Surrogate-model predictions for possibly hypothetical materials

β-(In$_{x}$Ga$_{1-x}$)$_{2}$O$_{3}$ (x = 0.25)–β-(Al$_{x}$Ga$_{1-x}$)$_{2}$O$_{3}$ (x = 0.75) heterointerface (substrate: β-Al$_{0.25}$Ga$_{1.75}$O$_{3}$($\bar{2}$01)) / an ML model of a dielectric-dependent hybrid + spin-orbit coupling (remark: this method failed a lab check) / conduction band discontinuity ΔE$_{c}$ (positive if higher in β-Al$_{1.5}$Ga$_{0.5}$O$_{3}$) 1.45 eV
YScO3/Ba0.5Ca0.5Sn0.75Ge0.25O3 on SrZr0.5Sn0.5O3(001) / an ML model of a dielectric-dependent hybrid + spin-orbit coupling (remark: this method failed a lab check) / conduction band discontinuity ΔE$_{c}$ (positive if higher in Ba$_{0.5}$Ca$_{0.5}$Sn$_{0.75}$Ge$_{0.25}$O$_{3}$) -3.62 eV
LaAl$_{x}$Y$_{1-x}$O$_{3}$ (x = 0.5)–LaGaO$_{3}$ heterointerface (substrate: PbHf$_{0.25}$Sn$_{0.75}$O$_{3}$(001)) / an ML model of a dielectric-dependent hybrid + spin-orbit coupling (remark: this method failed a lab check) / conduction band discontinuity ΔE$_{c}$ (positive if higher in LaGaO$_{3}$) -1.32 eV
β-(Al$_{x}$Ga$_{1-x}$)$_{2}$O$_{3}$ (x = 0.625)–β-(Al$_{x}$Ga$_{1-x}$)$_{2}$O$_{3}$ (x = 0.375) heterointerface (substrate: β-Al$_{0.25}$Ga$_{1.75}$O$_{3}$(010)) / an ML model of a dielectric-dependent hybrid + spin-orbit coupling (remark: this method failed a lab check) / conduction band discontinuity ΔE$_{c}$ (positive if higher in β-Al$_{0.75}$Ga$_{1.25}$O$_{3}$) -0.53 eV
LaAl0.75Lu0.25O3/AgTaO3 on LaAl0.25In0.75O3(001) / an ML model of a dielectric-dependent hybrid + spin-orbit coupling (remark: this method failed a lab check) / conduction band discontinuity ΔE$_{c}$ (positive if higher in AgTaO$_{3}$) -2.24 eV
YGaO$_{3}$–Ba$_{0.5}$Ca$_{0.5}$Hf$_{0.75}$Ge$_{0.25}$O$_{3}$ heterointerface (substrate: KTaO$_{3}$(001)) / an ML model of a dielectric-dependent hybrid + spin-orbit coupling (remark: this method failed a lab check) / conduction band discontinuity ΔE$_{c}$ (positive if higher in Ba$_{0.5}$Ca$_{0.5}$Hf$_{0.75}$Ge$_{0.25}$O$_{3}$) 0.32 eV
KTaO3/BaZrO3 on LaInO3(001) / an ML model of a dielectric-dependent hybrid + spin-orbit coupling (remark: this method failed a lab check) / conduction band discontinuity ΔE$_{c}$ (positive if higher in BaZrO$_{3}$) 1.47 eV
Ba0.5Pb0.5Zr0.25Hf0.75O3/SrHfO3 on KNbO3(001) / an ML model of a dielectric-dependent hybrid + spin-orbit coupling (remark: this method failed a lab check) / conduction band discontinuity ΔE$_{c}$ (positive if higher in SrHfO$_{3}$) 1.55 eV
Ca0.5Pb0.5SnO3/LaGa0.25Sc0.75O3 on SrSnO3(001) / an ML model of a dielectric-dependent hybrid + spin-orbit coupling (remark: this method failed a lab check) / conduction band discontinuity ΔE$_{c}$ (positive if higher in LaGa$_{0.25}$Sc$_{0.75}$O$_{3}$) 2.34 eV
Sr$_{x}$Pb$_{1-x}$SnO$_{3}$ (x = 0.5)–PbSnO$_{3}$ heterointerface (substrate: LaInO$_{3}$(001)) / an ML model of a dielectric-dependent hybrid + spin-orbit coupling (remark: this method failed a lab check) / conduction band discontinuity ΔE$_{c}$ (positive if higher in PbSnO$_{3}$) -0.07 eV
β-(Al$_{x}$Ga$_{1-x}$)$_{2}$O$_{3}$ (x = 0.75)–β-AlGaO$_{3}$ heterointerface (substrate: β-Ga$_{2}$O$_{3}$($\bar{2}$01)) / an ML model of a dielectric-dependent hybrid + spin-orbit coupling (remark: this method failed a lab check) / conduction band discontinuity ΔE$_{c}$ (positive if higher in β-AlGaO$_{3}$) -0.38 eV
Ba$_{x}$Pb$_{1-x}$SnO$_{3}$ (x = 0.5)–LaAlO$_{3}$ heterointerface (substrate: PbZrO$_{3}$(001)) / an ML model of a dielectric-dependent hybrid + spin-orbit coupling (remark: this method failed a lab check) / conduction band discontinuity ΔE$_{c}$ (positive if higher in LaAlO$_{3}$) 2.12 eV
LaGaO3/Sr0.5Pb0.5Sn0.75Ge0.25O3 on CaTiO3(001) / an ML model of a dielectric-dependent hybrid + spin-orbit coupling (remark: this method failed a lab check) / conduction band discontinuity ΔE$_{c}$ (positive if higher in Sr$_{0.5}$Pb$_{0.5}$Sn$_{0.75}$Ge$_{0.25}$O$_{3}$) -2.17 eV
SrZrO$_{3}$–Ba$_{x}$Sr$_{1-x}$ZrO$_{3}$ (x = 0.5) heterointerface (substrate: CaZrO$_{3}$(001)) / an ML model of a dielectric-dependent hybrid + spin-orbit coupling (remark: this method failed a lab check) / conduction band discontinuity ΔE$_{c}$ (positive if higher in Ba$_{0.5}$Sr$_{0.5}$ZrO$_{3}$) -0.34 eV
Sr$_{x}$Pb$_{1-x}$HfO$_{3}$ (x = 0.5)–LaGa$_{x}$Sc$_{1-x}$O$_{3}$ (x = 0.25) heterointerface (substrate: SrHfO$_{3}$(001)) / an ML model of a dielectric-dependent hybrid + spin-orbit coupling (remark: this method failed a lab check) / conduction band discontinuity ΔE$_{c}$ (positive if higher in LaGa$_{0.25}$Sc$_{0.75}$O$_{3}$) 1.28 eV
LaAl0.25Sc0.75O3/PbSnO3 on BaSnO3(001) / an ML model of a dielectric-dependent hybrid + spin-orbit coupling (remark: this method failed a lab check) / conduction band discontinuity ΔE$_{c}$ (positive if higher in PbSnO$_{3}$) -2.58 eV
β-Al$_{0.25}$In$_{0.25}$Ga$_{1.5}$O$_{3}$–β-(Al$_{x}$Ga$_{1-x}$)$_{2}$O$_{3}$ (x = 0.625) heterointerface (substrate: β-Al$_{1.5}$Ga$_{0.5}$O$_{3}$(010)) / an ML model of a dielectric-dependent hybrid + spin-orbit coupling (remark: this method failed a lab check) / conduction band discontinuity ΔE$_{c}$ (positive if higher in β-Al$_{1.25}$Ga$_{0.75}$O$_{3}$) 1.48 eV
BaZr0.75Ti0.25O3/SrSnO3 on AgNbO3(001) / an ML model of a dielectric-dependent hybrid + spin-orbit coupling (remark: this method failed a lab check) / conduction band discontinuity ΔE$_{c}$ (positive if higher in SrSnO$_{3}$) -0.30 eV
PbSn0.5Ti0.5O3/BaZrO3 on SrHf0.75Ti0.25O3(001) / an ML model of a dielectric-dependent hybrid + spin-orbit coupling (remark: this method failed a lab check) / conduction band discontinuity ΔE$_{c}$ (positive if higher in BaZrO$_{3}$) 1.13 eV
β-(In$_{x}$Ga$_{1-x}$)$_{2}$O$_{3}$ (x = 0.25)–β-(Al$_{x}$Ga$_{1-x}$)$_{2}$O$_{3}$ (x = 0.75) heterointerface (substrate: β-Ga$_{2}$O$_{3}$(010)) / an ML model of a dielectric-dependent hybrid + spin-orbit coupling (remark: this method failed a lab check) / conduction band discontinuity ΔE$_{c}$ (positive if higher in β-Al$_{1.5}$Ga$_{0.5}$O$_{3}$) 1.95 eV
β-Al$_{1.25}$In$_{0.5}$Ga$_{0.25}$O$_{3}$–β-(Al$_{x}$Ga$_{1-x}$)$_{2}$O$_{3}$ (x = 0.25) heterointerface (substrate: β-Al$_{0.75}$In$_{0.25}$GaO$_{3}$($\bar{2}$01)) / an ML model of a dielectric-dependent hybrid + spin-orbit coupling (remark: this method failed a lab check) / conduction band discontinuity ΔE$_{c}$ (positive if higher in β-Al$_{0.5}$Ga$_{1.5}$O$_{3}$) -0.31 eV
K$_{x}$Na$_{1-x}$TaO$_{3}$ (x = 0.5)–Ba$_{0.5}$Sr$_{0.5}$Sn$_{0.5}$Ti$_{0.5}$O$_{3}$ heterointerface (substrate: YInO$_{3}$(001)) / an ML model of a dielectric-dependent hybrid + spin-orbit coupling (remark: this method failed a lab check) / conduction band discontinuity ΔE$_{c}$ (positive if higher in Ba$_{0.5}$Sr$_{0.5}$Sn$_{0.5}$Ti$_{0.5}$O$_{3}$) 1.07 eV
Sr0.5Pb0.5Zr0.25Ti0.75O3/SrSnO3 on KTaO3(001) / an ML model of a dielectric-dependent hybrid + spin-orbit coupling (remark: this method failed a lab check) / conduction band discontinuity ΔE$_{c}$ (positive if higher in SrSnO$_{3}$) 0.22 eV
β-Ga2O3/β-AlGaO3 on β-Al1.5In0.5O3(−201) / an ML model of a dielectric-dependent hybrid + spin-orbit coupling (remark: this method failed a lab check) / conduction band discontinuity ΔE$_{c}$ (positive if higher in β-AlGaO$_{3}$) 0.84 eV